Machine-learning estimates, not calculations

P6/mmm YGa2(11-20) on P6/mmm ThNi2(0001) | estimated r2SCAN+rVV10 | work of separation per unit area: 3.66 J m⁻²
P63/mmc Pr(0001) on P-3m1 CaMg2As2(10-11) | estimated r2SCAN+rVV10 (remark: this method failed a lab check: work of separation) | work of separation per unit area: 1.26 J m⁻²
R32 trinickel diselenide (01-12) deposited on I4/mmm SrGa4 (112) | estimated r2SCAN+rVV10 | work of separation per unit area: 1.32 J m⁻²
I41/amd YSi2(103) on P3121 IrGe4(10-10) | estimated r2SCAN+rVV10 | work of separation per unit area: 1.78 J m⁻²
Pm-3m NiAl(110) on C2/m Nb6C5(11-1) | estimated r2SCAN+rVV10 | work of separation per unit area: 2.93 J m⁻²
Ni(111) on SiO2(001) (α-cristobalite structure) | estimated r2SCAN+rVV10 (remark: this method failed a lab check: a work of adhesion's change between two substrates) | interface separation energy: 1.92 J m⁻²
yttrium (0001)/disilicon dinitride oxide (010) | estimated r2SCAN+rVV10 (remark: this method failed its lab check) | interface separation energy: 2.87 J m⁻²
Fm-3m Co2FeAl(110) on I4/mmm Sr2ZnN2(001) | estimated r2SCAN+rVV10 (remark: this method failed a lab check: work of separation) | work of separation per unit area: 0.99 J m⁻²
Pnma PtSi(100) on Fm-3m CaF2(110) | estimated r2SCAN+rVV10 (remark: this method failed a lab check: work of separation) | work of separation per unit area: 0.76 J m⁻²
Pm-3m VIr3 (111) deposited on Fm-3m iridium (110) | estimated r2SCAN+rVV10 | work of separation per unit area: 5.23 J m⁻²
Pm-3m VIr3 (100) deposited on Pm-3m Cu3Au (111) | estimated r2SCAN+rVV10 | work of separation per unit area: 4.25 J m⁻²
Cmc21 Bi2GeO5(100) on C2221 Y3TaO7(010) | estimated r2SCAN+rVV10 | work of separation per unit area: 1.62 J m⁻²
Fd-3m dititanium carbide (100) deposited on Pa-3 zinc diselenide (100) | estimated r2SCAN+rVV10 (remark: this method failed a lab check: work of separation) | work of separation per unit area: 2.94 J m⁻²
P6/mmm AlB2(0001) on P-31m BaSb2O6(10-11) | estimated r2SCAN+rVV10 (remark: this method failed a lab check: work of separation) | work of separation per unit area: 2.12 J m⁻²
P21/m zirconium tritelluride (001) deposited on Fddd titanium disilicide (111) | estimated r2SCAN+rVV10 | work of separation per unit area: 0.63 J m⁻²
Immm K2PtS2 (001) deposited on R-3m Sr3P2O8 (0001) | estimated r2SCAN+rVV10 | work of separation per unit area: 0.57 J m⁻²
Cmcm YGe3 (010) deposited on R-3m strontium nitride iodide (0001) | estimated r2SCAN+rVV10 (remark: this method failed a lab check: work of separation) | work of separation per unit area: 0.55 J m⁻²
P21/m molybdenum ditelluride (001) deposited on P21/c SrBiO3 (10-1) | estimated r2SCAN+rVV10 (remark: this method failed a lab check: work of separation) | work of separation per unit area: 0.48 J m⁻²
Cmc21 bismuth metasilicate (110) deposited on Fd-3m germanium (100) | estimated r2SCAN+rVV10 | work of separation per unit area: 1.11 J m⁻²
Fm-3m titanium nitride (100) deposited on P4/nmm praseodymium oxychloride (001) | estimated r2SCAN+rVV10 (remark: this method failed a lab check: work of separation) | work of separation per unit area: 0.51 J m⁻²
hafnium (0001)/osmium diboride (210) | estimated r2SCAN+rVV10 (remark: this method has passed no lab check, and failed one on pairs that react) | interface separation energy: 5.01 J m⁻²
titanium aluminide (101)/tantalum disilicide (11−21) | estimated r2SCAN+rVV10 (remark: this method has passed no lab check, and failed one on pairs that react) | interface separation energy: 3.58 J m⁻²
thallium (0001)/polar orthorhombic hafnia-type zirconia (100) | estimated r2SCAN+rVV10 (remark: this method failed a lab check: a work of adhesion's change between two substrates) | interface separation energy: 0.5 J m⁻²
P4/mmm CuAu (001) deposited on Fm-3m iridium (100) | estimated r2SCAN+rVV10 | work of separation per unit area: 4.67 J m⁻²
cerium (001)/N-ended molybdenum mononitride (11−20) | estimated r2SCAN+rVV10 (remark: this method has passed no lab check, and failed one on pairs that react) | interface separation energy: 3.46 J m⁻²
lead (001)/graphite-type carbon (0001) | estimated r2SCAN+rVV10 (remark: this method failed its lab check) | interface separation energy: 0.33 J m⁻²
P-3m1 tantalum hemicarbide (10-10) deposited on Cmc21 potassium trisulfide (110) | estimated r2SCAN+rVV10 (remark: this method failed a lab check: work of separation) | work of separation per unit area: 2.35 J m⁻²
gallium (010)/sodium oxide (111) | estimated r2SCAN+rVV10 (remark: this method failed a lab check: a work of adhesion's change between two substrates) | interface separation energy: 0.75 J m⁻²
R-3 CrGeTe3(0001) on Fm-3m CeO2(111) | estimated r2SCAN+rVV10 | work of separation per unit area: 0.4 J m⁻²
Fm-3m lead sulfide (110) deposited on Pnma strontium hafnate (001) | estimated r2SCAN+rVV10 | work of separation per unit area: 1.06 J m⁻²
Ibam V6Si5 (011) deposited on Pnma dinickel silicide (101) | estimated r2SCAN+rVV10 | work of separation per unit area: 3.9 J m⁻²
Pnma GeS(100) on Pnma Cs2S(001) | estimated r2SCAN+rVV10 | work of separation per unit area: 0.49 J m⁻²